Task: estimate the ML-r²SCAN+U result for Ba2 Fe1 O6 V1 [R-3, no. 148] (at 300 kelvin).
Answer: median lifetime of heat-carrying phonons 4 ps

Task: estimate the ML-r²SCAN+rVV10 result for Ag2 Si1 Te3 [Cmc21, no. 36].
Answer: electron DOS effective mass 0.15 mₑ

Task: estimate the ML-r²SCAN+rVV10 result for C15H18O2 [P-1, no. 2].
Answer: volume per atom 8.3 Å^3/atom

Task: estimate the ML-DFT-r2SCAN result for La2Co3NiSi4 [P-4m2].
Answer: reflectance at 650 nm 46 %

Q: What does ML-r²SCAN shifted to the HSE06 gap + SOC give for La3BiTe6 [Cmc21]?
A: The η_max of an ideal 0.5 μm thick solar cell (direct transitions only) is 23 %.

Q: What does ML-DFT-r2SCAN give for Hf1 Ni1 Zr4 [Cmcm, no. 63]?
A: The mean interband ε″ (800–2500 nm) is 51.

Task: estimate the ML-DFT-r2SCAN result for RuPdPt6 [P4/mmm].
Answer: plasmonic FOM (−Re ε/Im ε) at 633 nm 0.9

Q: What does ML-DFT-r2SCAN give for Sc9TaV2Sb12Se6 [C2/m]?
A: The imaginary dielectric function ε_2 (interband only) at 0.5 eV is 27.

Q: What does ML-r²SCAN+rVV10 shifted to the HSE06 gap give for BaCaNI [R3m]?
A: The direct optical absorption onset E_onset at 10 μm⁻¹ is 3.3 eV.

Task: estimate the ML-DFT-r2SCAN result for Ca3 Ga4 Rh4 [Immm, no. 71].
Answer: imaginary dielectric function ε_2 (interband only) at 5 eV 4.1

Task: estimate the ML-r²SCAN shifted to the HSE06 gap result for Ni1 Ru1 Sb2 Ti2 [I-42d, no. 122].
Answer: long-wavelength refractive index 4.4

Q: What does ML-DFT-r2SCAN give for ScNiIrAl [F-43m]?
A: The sound velocity v_T (shear mode) is 2.1 km/s.

Task: estimate the ML-DFT-r2SCAN result for Co2 Hf6 Ir1 Rh5 Si10 [P4/nmm, no. 129].
Answer: volumetric mass density 10 g/cm3

Q: What does ML-DFT-r2SCAN give for As1 F5 Sr1 [Pbcm, no. 57]?
A: The Poisson's ratio ν is 0.27.

Task: estimate the ML-r²SCAN+rVV10 result for Ba1 S2 Ta1 [R-3m, no. 166].
Answer: Poisson's ratio ν 0.28

Task: estimate the ML-DFT-r2SCAN result for Ra2Ga3Te6O16F5 [P4/mbm].
Answer: valence-band density-of-states effective mass 8 mₑ

Task: estimate the ML-DFT-r2SCAN result for Y2PtAuGa4 [Amm2].
Answer: elastic constant C66 89 GPa

Task: estimate the ML-r²SCAN+U result for V2SnGeO8 [P-1].
Answer: mass-specific isochoric heat capacity at 298 K 0.52 J g⁻¹ K⁻¹

Task: estimate the ML-DFT-HSE06 result for Mg4Te3Se [Pmm2].
Answer: predicted E_g (direct) 2.9 eV

Task: estimate the ML-r²SCAN shifted to the HSE06 gap result for SrAs2O6 [P-31m].
Answer: predicted energy difference ΔE (absorption onset minus band gap) 0.39 eV

Task: estimate the ML-DFT-r2SCAN result for Ba1 Cu1 Ge2 Ir1 [R3m, no. 160].
Answer: imaginary dielectric function ε_2 (interband only) at 2 eV 10

Task: estimate the ML-DFT-r2SCAN result for Sr2Bi2CuTi3O12 [C2].
Answer: band gap E_g neglecting spin-orbit coupling (r2SCAN) 1.3 eV

Task: estimate the ML-r²SCAN+U result for Ca1 O16 P2 W4 [I-42m, no. 121].
Answer: largest squared electromechanical coupling factor for thickness-shear vibration 1 %

Q: What does ML-r²SCAN+rVV10 give for Ag1 Sc1 Si1 Te4 [I-4, no. 82]?
A: The cohesive energy is 3.6 eV atom⁻¹.

Task: estimate the ML-DFT-HSE06 result for InSnF5 [Immm].
Answer: predicted min. direct gap (incl. SOC) 4.4 eV

Task: estimate the ML-r²SCAN+rVV10 result for Ga2 In6 Rh1 [P6222, no. 180].
Answer: imaginary part of the dielectric constant at a wavelength of 633 nm 30

Q: What does ML-r²SCAN+rVV10 give for Ge3 Na1 Sb1 Te5 [Cm, no. 8]?
A: The volumetric mass density is 5.8 g/cm3.

Task: estimate the ML-DFT-r2SCAN result for Cu14 Mg1 O16 [P-1, no. 2].
Answer: phonon cut-off frequency ν_max 648 cm-1

Q: What does ML-r²SCAN + SOC give for Bi1 O6 Rh1 Sr2 [C2/m, no. 12]?
A: The spin splitting of the valence band is 0.0 meV.

Task: estimate the ML-DFT-r2SCAN result for Mg6 O8 W1 [Cmmm, no. 65].
Answer: κ_min 1.9 W/m·K

Q: What does ML-DFT-r2SCAN give for Cu1 F6 Pu1 [Cc, no. 9] (at 300 kelvin)?
A: The frequency at which the normalised accumulated lattice thermal conductivity reaches 50% is 40 cm-1.

Q: What does ML-DFT-r2SCAN give for C3 Ho6 O18 Ru1 [P-1, no. 2]?
A: The sound velocity v_T (shear mode) is 2.8 km/s.